Estimates for ideal, clean interfaces

According to ML-predicted r²SCAN+rVV10, hexagonal ruthenium (0001) on fcc actinium (111) has an interfacial work of separation of 3.32 J/m^2.

According to ML-predicted r²SCAN+rVV10, tetragonal titanium aluminide (001) on orthorhombic phosphorus pentoxide (100) (remark: this method failed a lab check: work of separation) has an interfacial work of separation of 0.73 J/m^2.

At the ML-predicted r²SCAN+rVV10 level, trigonal nickel ditelluride (0001) on cubic potassium hexachloroplatinate (111) (remark: this method failed a lab check: work of separation) shows an interfacial work of separation of 0.33 J/m^2.

According to ML-predicted r²SCAN+rVV10, P63/mmc TiSe(10-10) on Pm-3m Ba3SnO(100) has an interfacial work of separation of 1.11 J/m^2.